Q: What does ML-DFT (r2SCAN) give for Ce₂HfN₉Nb₃ [No. 15]?
A: The polaron mass for electrons is 2.53 mₑ.

Q: What does ML-r2SCAN with HSE06 band edges give for the Sc₃CoC₄–Ge (001) interface (remark: this method failed a lab check)?
A: The p-type SBH is 0.24 eV.

Q: What does ML-DFT (r2SCAN) give for C₄Ni₃ [No. 12]?
A: The single-crystal elastic constant C44 is 89.3 GPa.

Q: What does ML-DFT (r2SCAN) give for Ni₃PtSi₄Y₂ [No. 115]?
A: The single-crystal elastic constant C13 is 125 GPa.

Q: What does ML-r2SCAN+rVV10 shifted to the HSE06 gap give for Cl₈Mg₃Na₂ [No. 6]?
A: The n at 589 nm is 1.67.

Q: What does ML-r2SCAN with spin–orbit coupling give for C₂H₉N₅O₇ [No. 2]?
A: The spin splitting ΔEVB is 0.00 meV.

Task: estimate the ML-r2SCAN+rVV10 result for Cs2LiAlAs2 [Ibam] (at 300 K).
Answer: heat-capacity-weighted relative anharmonic linewidth (% of phonon frequency) 1.74

Q: What does ML-r2SCAN+rVV10 give for S₄SiTe₄V₄ [No. 216] (at T = 300 K)?
A: The isochoric volumetric heat capacity is 1.64 MJ/(m³ K).

Q: What does ML-DFT (r2SCAN) give for CsMg2GaSnO6 [Fd-3m]?
A: The universal anisotropy factor AU is 0.244.

Q: What does ML-r2SCAN+rVV10 give for Ba₃IrP [No. 62]?
A: The predicted aV (lowest direct gap) is 0.31 eV.

Q: What does ML-DFT (r2SCAN) give for GaN₅Ni₂Zr₂ [No. 6]?
A: The μ0M is 0.006 T.

Task: estimate the ML-DFT (r2SCAN) result for Cd₄CoRh₅ [No. 123].
Answer: ρλ product along the least favorable axis 28.8 ×10⁻¹⁶ Ω m²

Q: What does ML-DFT (r2SCAN) give for GeNi₂Rh₈ [No. 12]?
A: The ε2^inter(2 eV) is 31.1.

Q: What does ML-DFT (r2SCAN) give for Cl₁₃Na₆Ta₃ [No. 8] (at T = 300 K)?
A: The thermal-conductivity-weighted median phonon lifetime is 10.0 ps.

Task: estimate the ML-r2SCAN+rVV10 result for the (121) surface of SrGaS3 [Pbca].
Answer: predicted surface band gap 1.82 eV

Q: What does ML-r2SCAN shifted to the HSE06 gap give for ErSbO4 [P2/c]?
A: The Abbe value is 42.8.

Task: estimate the ML-DFT (r2SCAN) result for a neutral Ge vacancy in Fe3GeS2(PS4)2 [P21/m] (Ge-rich).
Answer: change in total magnetization 0.06 μ_B

Task: estimate the ML-DFT (r2SCAN) result for AlGa₂Rh [No. 65].
Answer: volume per atom 16.6 Å³ per atom

Q: What does ML-r2SCAN with spin–orbit coupling give for Na2Li4CuO4 [C2/c]?
A: The spin-orbit-induced spin splitting in the conduction band is 0.0 meV.

Q: What does ML-HSE06+D3 give for Mo₇S₁₆Zr [No. 160]?
A: The volume per atom is 17.7 Å³ per atom.

Q: What does ML-r2SCAN with spin–orbit coupling give for Nb₂O₉Ra₄ [No. 150]?
A: The spin-orbit-induced spin splitting in the conduction band is 0.0 meV.

Q: What does ML-HSE06 with spin–orbit coupling give for the Zn₀.₈₇₅Cd₀.₁₂₅S₀.₃₇₅Se₀.₆₂₅–In₀.₂₅Ga₀.₇₅As₀.₇₅Sb₀.₂₅ heterointerface (substrate: GaAs(001))?
A: The predicted bandgap of the second layer is 0.65 eV.

Task: estimate the ML-r2SCAN+rVV10 result for CuK₂NbS₄ [No. 70].
Answer: universal anisotropy factor AU 2.85

Task: estimate the ML-r2SCAN+rVV10 result for Cl₅P [No. 57].
Answer: vibrational Helmholtz free energy at 600 K -149 meV atom⁻¹